Estimates for ideal, clean interfaces

## LaMg(100)/MgB₉N(0001) interface
ML-predicted r²SCAN+rVV10 results
remark: this method failed a lab check: work of separation
work of separation per unit area: 2 J/m^2

## IrGe(001)/TbAs(100) interface
ML-predicted r²SCAN+rVV10 results
work of separation per unit area: 1.7 J/m^2

## PaAs(100)/Cu(110) interface
ML-predicted r²SCAN+rVV10 results
work of separation per unit area: 2.2 J/m^2

## NaAlF₄(010)/RbLaO₂(10-14) interface
ML-predicted r²SCAN+rVV10 results
work of separation per unit area: 0.6 J/m^2

## PtGe(011)/Pb(100) interface
ML-predicted r²SCAN+rVV10 results
work of separation per unit area: 1.3 J/m^2

## Pd₂Ge(11-21)/K₂Te(111) interface
ML-predicted r²SCAN+rVV10 results
remark: this method failed a lab check: work of separation
work of separation per unit area: 0.6 J/m^2

## FeNi(100)/YPO₄(100) interface
ML-predicted r²SCAN+rVV10 results
remark: this method failed a lab check: work of separation
work of separation per unit area: 0.9 J/m^2

## P63/mmc V2AlC(0001) on P63/mmc Re(0001)
ML-predicted r²SCAN+rVV10 results
work of separation per unit area: 5.9 J/m^2

## P21/m ZrTe3(001) on Fd-3m Ti2C(100)
ML-predicted r²SCAN+rVV10 results
work of separation per unit area: 2.1 J/m^2

## Li(110) on ZrO2(001) (tetragonal zirconia structure)
ML-predicted r²SCAN+rVV10 results
remark: this method failed a lab check: a work of adhesion's change between two substrates
interface separation energy: 1.4 J/m^2

## LiGa(111)/Nb₅Te₄(100) interface
ML-predicted r²SCAN+rVV10 results
work of separation per unit area: 0.4 J/m^2

## Pd(111)/SrPd₅(0001) interface
ML-predicted r²SCAN+rVV10 results
work of separation per unit area: 3.4 J/m^2

## P63/mcm Ti5Si3(10-11) on R-3m NaInS2(10-14)
ML-predicted r²SCAN+rVV10 results
remark: this method failed a lab check: work of separation
work of separation per unit area: 2.2 J/m^2

## Pm-3m SmRh(110) on P4132 Nb3Al2C(110)
ML-predicted r²SCAN+rVV10 results
work of separation per unit area: 3.3 J/m^2

## SrMg(111)/NdMg₂(111) interface
ML-predicted r²SCAN+rVV10 results
work of separation per unit area: 1.7 J/m^2

## P63/mmc Ta4AlC3(0001) on Fm-3m BaO(100)
ML-predicted r²SCAN+rVV10 results
remark: this method failed a lab check: work of separation
work of separation per unit area: 1.1 J/m^2

## Fm-3m CoSi2(110) on Fd-3m LaRu2(111)
ML-predicted r²SCAN+rVV10 results
work of separation per unit area: 2.9 J/m^2

## TiO(201)/cubic GeTe(100) interface
ML-predicted r²SCAN+rVV10 results
remark: this method failed a lab check: work of separation
work of separation per unit area: 1.9 J/m^2

## NiGe(011)/ThGe(100) interface
ML-predicted r²SCAN+rVV10 results
work of separation per unit area: 1.9 J/m^2

## P-3m1 PdTe2(0001) on P63/mmc Tl(10-11)
ML-predicted r²SCAN+rVV10 results
work of separation per unit area: 0.9 J/m^2

## SrTiO₃(100)/KH(100) interface
ML-predicted r²SCAN+rVV10 results
work of separation per unit area: 1.8 J/m^2

## Pd₂Si(0001)/β-Co(111) interface
ML-predicted r²SCAN+rVV10 results
work of separation per unit area: 3.5 J/m^2

## Al(001) on top of NaTaO₃(120)
ML-predicted r²SCAN+rVV10 results
remark: this method failed a lab check: a work of adhesion's change between two substrates
interface separation energy: 0.7 J/m^2

## Au(111)/Ta₂Te₃(20-1) interface
ML-predicted r²SCAN+rVV10 results
work of separation per unit area: 0.8 J/m^2

## Tl(0001) on top of La₂O₃(0001)
ML-predicted r²SCAN+rVV10 results
remark: this method failed a lab check: a work of adhesion's change between two substrates
interface separation energy: 0.5 J/m^2

## Mo₃B₂(110)/AlP(110) interface
ML-predicted r²SCAN+rVV10 results
remark: this method failed a lab check: work of separation
work of separation per unit area: 3.1 J/m^2

## Y(0001) on top of N-terminated tungsten carbide-structured TaN(0001)
ML-predicted r²SCAN+rVV10 results
remark: this method has passed no lab check, and failed one on pairs that react
interface separation energy: 6.4 J/m^2

## NbPd₃(112)/Sr₄As₂O(101) interface
ML-predicted r²SCAN+rVV10 results
remark: this method failed a lab check: work of separation
work of separation per unit area: 1.7 J/m^2

## MoGe₂(001)/TbZn(110) interface
ML-predicted r²SCAN+rVV10 results
work of separation per unit area: 3 J/m^2

## MoP(10-11)/ZrNi₃(10-10) interface
ML-predicted r²SCAN+rVV10 results
work of separation per unit area: 4.4 J/m^2

## Hf(0001) on TiAl-ended Ti3AlC(001) (antiperovskite structure)
ML-predicted r²SCAN+rVV10 results
remark: this method has passed no lab check, and failed one on pairs that react
interface separation energy: 3.5 J/m^2

## TaGe₂(10-10)/Ta(100) interface
ML-predicted r²SCAN+rVV10 results
work of separation per unit area: 4.1 J/m^2